ScIr2 on ZnTe(001) by ML-DFT-r2SCAN => interfacial energy γ 0.51 J/m^2
film of Y3Au2 on 6H-SiC(000-1) by ML-DFT-r2SCAN => interfacial energy γ 1.28 J/m^2